Estimated by a model fitted to DFT

Pt<sub>3</sub>Ge<sub>2</sub> (001) [Pnma] covered by Cr<sub>5</sub>B<sub>3</sub> (112) [I4/mcm] was studied in surrogate r2SCAN+rVV10, where its work of separation W<sub>sep</sub> equals 3.6 J m-2.

MnPt (001) [P4/mmm] covered by LiZn (100) [Fd-3m] was studied in surrogate r2SCAN+rVV10, where its work of separation W<sub>sep</sub> equals 2.7 J m-2.

SrF<sub>2</sub> (111) [Fm-3m] covered by TiS<sub>2</sub> (0001) [P-3m1] was studied in surrogate r2SCAN+rVV10, where its work of separation W<sub>sep</sub> equals 0.3 J m-2.

Ba<sub>2</sub>PCl (10-14) [R-3m] covered by Ba<sub>2</sub>ZnN<sub>2</sub> (001) [I4/mmm] was studied in surrogate r2SCAN+rVV10, where its work of separation W<sub>sep</sub> equals 0.6 J m-2.

Within surrogate r2SCAN+rVV10, P-3m1 CaMg2As2(0001) on I-42d CaGeN2(110) is found to have a work of separation W<sub>sep</sub> of 1.3 J m-2.

V<sub>3</sub>S (110) [I-42m] covered by TiSb<sub>2</sub> (101) [I4/mcm] was studied in surrogate r2SCAN+rVV10, where its work of separation W<sub>sep</sub> equals 2.3 J m-2.

Cmcm CrB(021) on Pnma Co2Si(001) was studied in surrogate r2SCAN+rVV10, where its work of separation W<sub>sep</sub> equals 5.7 J m-2.

Within surrogate r2SCAN+rVV10, Au (111) bonded to CeO<sub>2</sub> (111) (remark: this method failed a lab check: a work of adhesion's change between two substrates) is found to have a work of separation W<sub>sep</sub> of 0.7 J m-2.

TiAl<sub>3</sub> (112) [I4/mmm] covered by AlTi<sub>4</sub>N<sub>3</sub> (0001) [P6<sub>3</sub>/mmc] was studied in surrogate r2SCAN+rVV10, where its work of separation W<sub>sep</sub> equals 4 J m-2.

Within surrogate r2SCAN+rVV10, Pmc21 ScAlN2(110) [wurtzite (10-10)] on Pm-3m TlBr(110) is found to have a work of separation W<sub>sep</sub> of 0.9 J m-2.

P63/mmc Ti(10-11) on Pm-3n Nb3Ge(110) was studied in surrogate r2SCAN+rVV10, where its work of separation W<sub>sep</sub> equals 4.4 J m-2.

Within surrogate r2SCAN+rVV10, K<sub>2</sub>PdCl<sub>6</sub> (111) [Fm-3m] covered by HfSe<sub>2</sub> (0001) [P-3m1] is found to have a work of separation W<sub>sep</sub> of 0.2 J m-2.

Mo<sub>5</sub>Si<sub>3</sub> (100) [I4/mcm] covered by YNi<sub>2</sub> (100) [Fd-3m] was studied in surrogate r2SCAN+rVV10, where its work of separation W<sub>sep</sub> equals 4.1 J m-2.

Within surrogate r2SCAN+rVV10, Pm-3n Nb3Sn(100) on Fm-3m ZrB12(100) is found to have a work of separation W<sub>sep</sub> of 5.1 J m-2.

Within surrogate r2SCAN+rVV10, Rh<sub>2</sub>P (100) [Fm-3m] covered by LaMg<sub>2</sub> (100) [Fd-3m] is found to have a work of separation W<sub>sep</sub> of 3.9 J m-2.

P4/mbm V3B2(100) on P63/mmc Be(10-11) was studied in surrogate r2SCAN+rVV10, where its work of separation W<sub>sep</sub> equals 4.5 J m-2.

Bi<sub>2</sub>Se<sub>3</sub> (0001) [R-3m] covered by HfGe<sub>2</sub> (010) [Cmcm] was studied in surrogate r2SCAN+rVV10 (remark: this method failed a lab check: work of separation), where its work of separation W<sub>sep</sub> equals 1 J m-2.

Within surrogate r2SCAN+rVV10, Re (0001) [P6<sub>3</sub>/mmc] covered by Ni<sub>3</sub>N (10-11) [P6<sub>3</sub>22] is found to have a work of separation W<sub>sep</sub> of 4.7 J m-2.

Ti<sub>3</sub>InN (111) [Pm-3m] covered by CoGa (111) [Pm-3m] was studied in surrogate r2SCAN+rVV10, where its work of separation W<sub>sep</sub> equals 4.4 J m-2.

Ti<sub>3</sub>Se<sub>4</sub> (10-10) [P6<sub>3</sub>/m] covered by RhTe (10-10) [P6<sub>3</sub>/mmc] was studied in surrogate r2SCAN+rVV10, where its work of separation W<sub>sep</sub> equals 1.2 J m-2.

Within surrogate r2SCAN+rVV10, NaHF2 (11-20) grown on Ag2BaSnSe4 (001) is found to have a work of separation W<sub>sep</sub> of 0.3 J m-2.

Ti<sub>5</sub>Si<sub>4</sub> (100) [P4<sub>1</sub>2<sub>1</sub>2] covered by ZrTe (11-20) [P-6m2] was studied in surrogate r2SCAN+rVV10, where its work of separation W<sub>sep</sub> equals 2.3 J m-2.

YSb (100) [Fm-3m] covered by NdGa<sub>2</sub> (10-12) [P6/mmm] was studied in surrogate r2SCAN+rVV10, where its work of separation W<sub>sep</sub> equals 1.5 J m-2.

Ti<sub>5</sub>Te<sub>4</sub> (100) [I4/m] covered by V (110) [Im-3m] was studied in surrogate r2SCAN+rVV10, where its work of separation W<sub>sep</sub> equals 1.6 J m-2.

ZrPtGe (100) [Pnma] covered by NdGa<sub>2</sub> (10-11) [P6/mmm] was studied in surrogate r2SCAN+rVV10, where its work of separation W<sub>sep</sub> equals 2.9 J m-2.

SiC<sub>2</sub>N<sub>4</sub> (110) [Pn-3m] covered by PbTe (100) [Fm-3m] was studied in surrogate r2SCAN+rVV10, where its work of separation W<sub>sep</sub> equals 0.2 J m-2.

Within surrogate r2SCAN+rVV10, InSe (0001) [P-6m2] covered by KErTe<sub>2</sub> (0001) [R-3m] is found to have a work of separation W<sub>sep</sub> of 0.2 J m-2.

NiSi (001) [Pnma] covered by Sr (10-11) [P6<sub>3</sub>/mmc] was studied in surrogate r2SCAN+rVV10, where its work of separation W<sub>sep</sub> equals 2.1 J m-2.

F-43m AlP(110) on R-3c AlF3(10-14) was studied in surrogate r2SCAN+rVV10, where its work of separation W<sub>sep</sub> equals 1.2 J m-2.

Pnma IrSi(101) on I41md NbP(001) was studied in surrogate r2SCAN+rVV10, where its work of separation W<sub>sep</sub> equals 4.2 J m-2.

Within surrogate r2SCAN+rVV10, R-3 SbI3(01-12) on Fm-3m AgCl(100) is found to have a work of separation W<sub>sep</sub> of 0.4 J m-2.

Within surrogate r2SCAN+rVV10, Pnma NiGe(101) on P-3m1 TiTe2(0001) is found to have a work of separation W<sub>sep</sub> of 1 J m-2.